Machine-learning estimates, not calculations

| compound | symmetry | case | method | remark | result |
|---|---|---|---|---|---|
| 4H-SiC | P6₃mc | pair made of a vanadium-for-silicon substitution and a palladium-for-carbon substitution | ML-predicted HSE06 hybrid DFT | shallow levels aren't counted | (−1/−2) charge transition level above the VBM 2.7 eV |
| polar orthorhombic HfO2 | - | Mg_Hf substitution beside Lu at a Hf site | ML-HSE06 | shallow levels aren't counted | distance of the 0/-1 level below the conduction band 5.07 eV |
| wurtzite GaN | P63mc | K at a site normally held by Ga and Ge substituting for Ga side by side | ML-HSE06 | - | charge-neutral pair binding energy 2.88 eV |
| α-Al2O3 | - | Cd substituting for Al as a nearest neighbour of Ba occupying one Al site | estimated HSE06 | shallow levels aren't counted | ε(+1/0) referenced to the valence band edge 0.91 eV |